Surrogate-model predictions

Compound & Space group & Case & Method & Result \\
\hline
m-hafnium(IV) oxide & - & B atom occupying a Hf lattice site neighboring Cu at an interstitial site & surrogate HSE06 hybrid DFT & pairing energy (positive if bound) for (B$_{Hf}$–Cu$_{i}$)$^{2+}$ formed from B$_{Hf}^{0}$ + Cu$_{i}^{2+}$ 1.98 eV \\
wurtzite gallium mononitride & P6$_3$mc & Be atom occupying a Ga lattice site neighboring a La atom occupying a Ga lattice site & ML-predicted HSE06 hybrid DFT & pairing energy (positive if bound) for (Be$_{Ga}$–La$_{Ga}$)$^{0}$ formed from Be$_{Ga}^{0}$ + La$_{Ga}^{0}$ 0.86 eV \\